Estimated by a model fitted to DFT

estimated r²SCAN+rVV10 predicts that P63/mmc Ru(0001) on Fm-3m RbI(110) (remark: this method failed a lab check: work of separation) has a work of separation per unit area of 0.62 J m-2.

estimated r²SCAN+rVV10 predicts that Cc Cu2SnS3(010) on C2/m Zn2V2O7(021) has a work of separation per unit area of 0.88 J m-2.